A machine-learned model estimated all of the following values to approximate the stated functional; they are not calculations or measurements. Some random noise has been added.

The estimated r2SCAN prediction for the relaxed interfacial work of separation of TiAl(101) in contact with rhombohedral trifluoride-type AlF3(01-12) across an interface containing C at a coverage of 0.70 ML (remark: not checked against measurements) is 0.6 J/m².
For reference, the estimated r2SCAN+rVV10 separation energy per unit area (after relaxation, impurity kept on the side that minimizes the energy) for Pt(111) deposited over an amount of Zr equivalent to 0.38 ML on SrMoO4(001) (scheelite structure) (remark: this method failed a lab check: a work of adhesion's change between two substrates) is 1.4 J/m².
The entry for an interface holding F at 2.5 atoms per nm² between RuAl(110) and WC-ended W2C(110) (ζ-Fe2N structure) (remark: not checked against measurements) records the estimated r2SCAN interfacial work of separation as 2.9 J/m2.
For the film-substrate work of separation (including relaxation, with the impurity remaining on the surface where it is more stable) for In(101) on β-gallia-type Al2O3(100) with O at a dose of 4.6e14 cm^-2 where the two meet (remark: not checked against measurements), the estimated r2SCAN value is 0.4 J/m².
For reference, the estimated r2SCAN+rVV10 relaxed separation work (lower of the values for leaving the impurity on the film or on the substrate) for Cu(111) on VB(101) (CrB structure) with O at a dose of 1.2e15 cm^-2 between them (remark: this method has passed no lab check, and failed one on pairs that react) is about 0.80 J/m2.
For Au(111) on TiO2-ended SrTiO3(001) (cubic perovskite structure) with 7.7 atoms of H per square nanometre trapped beneath the film (remark: this method failed a lab check: a work of adhesion's change between two substrates), the estimated r2SCAN+rVV10 relaxed separation work is about 1.1 J/m2.
For the relaxed adhesion energy (work per area to split the interface, minimized over which surface keeps the impurity) of NiAl(110) deposited over 1/4 ML of H on Mo2C(111) (ζ-Fe2N structure) (remark: this method has passed no lab check, and failed one on pairs that react), estimated r2SCAN+rVV10 yields 2.5 J/m².
Next is NiSi(011) (MnP structure) coated with Cu(001), with H at 0.15 monolayer coverage at the boundary (remark: not checked against measurements), where estimated r2SCAN puts the interfacial work of separation at about 2.4 J/m².
Checked the estimated r2SCAN+rVV10 relaxed adhesion energy (work per area to split the interface, minimized over which surface keeps the impurity) for SrF2(110) (fluorite structure) coated with Ru(0001), with Mg at an areal density of 3.2 nm^-2 at the boundary (remark: this method failed a lab check: a work of adhesion's change between two substrates) and got 1.5 J/m2.
Estimated r2SCAN+rVV10 | the RuAl(110)-on-B-ended aluminium diboride-type ZrB2(0001) interface carrying 3.1e14 C atoms per square centimetre (remark: this method has passed no lab check, and failed one on pairs that react) | relaxed work of separation | 4.06 J/m2
For an overlayer of Mg(0001) on β-YF3-type YF3(010) with C at a dose of 6.3e14 cm^-2 at the buried interface (remark: not checked against measurements), the relaxed work of separation (impurity left on the energetically preferred surface) at the estimated r2SCAN level of theory is 0.39 J/m².
The value we adopt for the estimated r2SCAN separation energy per unit area (after relaxation, impurity kept on the side that minimizes the energy) of Co(0001)/sinoite-type Si2N2O(110) with 13.2 Cl atoms per square nanometre between film and substrate (remark: not checked against measurements) is about 0.95 J/m2.
As for Os(0001) on C-ended WC(0001) (tungsten carbide structure) with Mn at a coverage of 3/4 ML where the two meet (remark: this method has passed no lab check, and failed one on pairs that react), the work of separation with estimated r2SCAN+rVV10 comes out at 4.74 J/m2.
